ML-r2SCAN+rVV10 predicts that the ML SnS2/Sn(100) interface has a unrelaxed work of separation of 0.45 J/m².
ML-r2SCAN+rVV10 gives monolayer SnSe on Zn(10-10) a unrelaxed work of separation of 0.57 J/m².
ML-r2SCAN+rVV10 predicts that the ML PbI2/1T-TaSe2 interface has a unrelaxed work of separation of 0.21 J/m².
ML-r2SCAN+rVV10 gives the ML Bi2Se3/Co(10-10) interface a unrelaxed work of separation of 3.24 J/m².
ML-r2SCAN+rVV10 gives the ML ZrS3/Mg(0001) interface a unrelaxed work of separation of 2.63 J/m².
ML-r2SCAN+rVV10 gives the ML BiOCl/TaN(100) interface a unrelaxed work of separation of 1.20 J/m².
ML-r2SCAN+rVV10 gives the ML phosphorene/Re(0001) interface a unrelaxed work of separation of 3.81 J/m².
ML-r2SCAN+rVV10 gives the ML h-BN/AuIn2(111) interface a unrelaxed work of separation of 0.28 J/m².